Si-La-Al-O glass (cation ratio Si:La:Al = 49:40:11) | ML-r2SCAN (remark: a learned potential made the glass) | predicted gap with tail states 4.53 eV